According to ML-DFT-HSE06, Sr4Sn11IrO16 (P1) has an estimated E$_{gap}$ of 1.7 eV. At the ML-DFT-HSE06 level, Bi$_{2}$SiSe$_{5}$ (P2$_{1}$/c) shows an estimated E$_{gap}$ of 1.7 eV. At the ML model of an optimally tuned hybrid level, Cs$_{8}$TeSe$_{3}$ (I4/mmm) shows an estimated E$_{gap}$ of 3.5 eV. According to ML-DD-RSH-CAM with spin-orbit coupling, ZnCuGe$_{2}$Si$_{3}$BN$_{8}$ (Pc) has an estimated E$_{gap}$ of 3.8 eV. At the ML-DFT-HSE06 level, MnLaPGe$_{2}$ (R$\bar{3}$m) shows an estimated E$_{gap}$ of 0.0 eV. At the ML-HSEsol level, MgPo (F$\bar{4}$3m) shows an estimated E$_{gap}$ of 1.8 eV. According to ML-DFT-HSE06, PbGa$_{2}$VO$_{6}$ (R$\bar{3}$) has an estimated E$_{gap}$ of 2.5 eV. According to ML-DFT-HSE06, Te$_{5}$O (P2/c) has an estimated E$_{gap}$ of 0.1 eV. According to ML-DFT-HSE06, Pt$_{5}$Ni (Cmmm) has an estimated E$_{gap}$ of 0.0 eV. According to ML-DFT-HSE06, NpY$_{2}$Cs$_{2}$Te$_{6}$ (C2/m) has an estimated E$_{gap}$ of 1.7 eV. According to ML-DFT-HSE06, MnPoCl$_{6}$ (Pnn2) has an estimated E$_{gap}$ of 3.5 eV. According to ML-DFT-HSE06, Zr$_{2}$GeTe (P6$_{3}$/mmc) has an estimated E$_{gap}$ of 0.0 eV. According to ML-DFT-HSE06, Al$_{20}$MoY$_{11}$O$_{48}$ (F222) has an estimated E$_{gap}$ of 2.9 eV. According to ML-DFT-HSE06, AlTeI (Pnnm) has an estimated E$_{gap}$ of 3.1 eV. At the ML-DFT-HSE06 level, AlNa$_{2}$KF$_{6}$ (R3) shows an estimated E$_{gap}$ of 9.1 eV. According to ML-GW (G0W0@r²SCAN), LiGeSe$_{2}$ (P$\bar{1}$) has an estimated E$_{gap}$ of 2.6 eV. According to ML-DFT-HSE06, ZnCa$_{5}$RaAs$_{2}$F$_{9}$ (P$\bar{1}$) has an estimated E$_{gap}$ of 1.1 eV. According to ML-DFT-HSE06, In$_{5}$P$_{3}$S$_{3}$ (Pmm2) has an estimated E$_{gap}$ of 1.6 eV. At the ML-HSE06+D3 level, BeTm$_{2}$BaSiSe$_{4}$S$_{3}$ (R3m) (remark: 4f levels left out) shows an estimated E$_{gap}$ of 2.3 eV. According to ML-DFT-HSE06, Sc3GaZr3O12 (R3) has an estimated E$_{gap}$ of 5.7 eV. According to ML-DFT-HSE06, Ta2PtSe2O4 (C2/m) has an estimated E$_{gap}$ of 0.3 eV. At the ML-DFT-HSE06 level, RbPaOSe2 (P21/m) shows an estimated E$_{gap}$ of 3.0 eV. At the ML-DFT-HSE06 level, Ta3Ti5Nb2Al5O30 (Pnc2) shows an estimated E$_{gap}$ of 3.9 eV. At the ML-DFT-HSE06 level, PbSiO2F4 (P-1) shows an estimated E$_{gap}$ of 3.2 eV. According to ML-DFT-HSE06, ZnGaBO4 (Cmcm) has an estimated E$_{gap}$ of 4.3 eV. According to ML-GW (G0W0@r²SCAN), YTlRb$_{2}$F$_{6}$ (P2$_{1}$/c) has an estimated E$_{gap}$ of 7.9 eV. According to ML-DFT-HSE06, Na3Sc3US8 (R-3m) has an estimated E$_{gap}$ of 2.3 eV. At the ML-DFT-HSE06 level, MnSCl (Pmmn) shows an estimated E$_{gap}$ of 0.2 eV. At the ML-G0W0 with spin-orbit coupling level, ScBTe3 (R3m) shows an estimated E$_{gap}$ of 1.2 eV. At the ML-DFT-HSE06 level, InSe$_{3}$ (P1) shows an estimated E$_{gap}$ of 1.5 eV. At the ML-DFT-HSE06 level, FePSe$_{3}$ (C2/m) shows an estimated E$_{gap}$ of 1.9 eV. According to ML-DFT-HSE06, RaSrSiSe2S2 (Cm) has an estimated E$_{gap}$ of 3.5 eV.